monoclinic CsAg3Bi3I15 (space group P2_1) / ML-r2SCAN+rVV10 / shear modulus: 5.7 GPa